Estimated by a model fitted to DFT

Within surrogate r2SCAN+rVV10, Fm-3m Rh(100) on top of Pm-3m TmIn3(110) is found to have a separation work of 3.67 J/m^2.
Within surrogate r2SCAN+rVV10, Pm-3n Nb3Te(111) on top of Fm-3m NbN(100) is found to have a separation work of 2.65 J/m^2.